Learned estimates of DFT results (not first-principles results):

formula & symmetry & case & theory & remark & result \\
\hline
KBrO3(11-20)/LiCoO2(10-14) junction & - & - & ML-r²SCAN+rVV10 with HSE06 band edges & - & valence band discontinuity ΔE$_v$ (positive if higher in the film) -1.72 eV \\
tetragonal PbMgCu$_2$S$_4$ & I-42m, no. 121 & Pb$_{\mathrm{Mg}}$, in the growth that favours it most & ML-r²SCAN+rVV10 with HSE06 band edges & further charges may be stable & E$_{form}$ (E$_F$ at midgap) 0.62 eV \\
rhombohedral Cr$_3$AlHg$_2$S$_8$ & R-3m, no. 166 & - & ML-DFT-r2SCAN & without LO-TO splitting & top zone-centre optical mode 394 cm⁻¹ \\
Sb(0001)/TiO$_2$(110) (rutile structure) interface & - & - & ML-r²SCAN+rVV10 & this method failed a lab check & work of interfacial separation per unit area 0.45 J m-2 \\